About these data: all values are estimated by a machine-learned model of the named method and are neither calculated nor measured. Some random noise has been added.

Q: What is the estimated HSE pair binding energy (> 0 is attractive) for neutral pair from neutral constituents for the (Si$_{\mathrm{Te}}$–Ni$_{\mathrm{i}}$) defect complex in ZnTe? A: 2.6 eV.
Estimated HSE puts the binding energy of the complex (> 0 is attractive) for neutral defects for Hf on Zn's site next to interstitial Zr in zinc-blende ZnSe (F-43m) at 0.8 eV.
For the neutral-pair binding energy of the H adatom and an added Co atom on top of the layer on neighbouring sites in MoS2 monolayer, estimated HSE yields 2.29 eV.
Estimated binding energy (positive if they attract) (between neutral defects) for the chromium-tellurium pair (Cr_{i}–Te_{As}) in AlAs (aluminum arsenide) (estimated HSE): 0.2 eV.
Property: binding energy (positive if they attract) (between neutral defects); system: interstitial Hf next to interstitial Na in alpha-quartz GeO2 (P3121); estimated HSE value: 0.4 eV.
At the estimated HSE level, the binding energy Eb for neutral pair from neutral constituents (> 0 is attractive) for an indium–palladium defect pair (In_C–Pd_i) in cubic diamond (C) is 3.31 eV.
As for the first-neighbour pair formed by one Se atom in place of a host S atom and one Mo atom adsorbed on the sheet in WS2 monolayer, the pair binding strength (energy by which the neutral pair lies below its separate neutral constituents) with estimated HSE comes out at 0.6 eV.
As for a Si_Ga-N_i pair in CuAu-type In0.5Ga0.5As (compositionally ordered alloy), the E_b for neutral defects (positive = bound) with estimated HSE comes out at 1.5 eV.
The estimated HSE value of the binding energy Eb (> 0 is attractive) for neutral defects for P on O's site next to interstitial Mn in rutile GeO2 (P42/mnm) is 3.3 eV.
Result for the Mn interstitial paired with the S interstitial in alpha-aluminum oxide, estimated HSE level, binding energy of the complex (neutral pair from neutral constituents, > 0 is attractive): 4.2 eV.
In the case of Nb_Zn–Zr_i in zinc-blende ZnSe (F-43m, No. 216), the pairing energy (neutral pair from neutral constituents, > 0 is attractive) from estimated HSE is 1.7 eV.
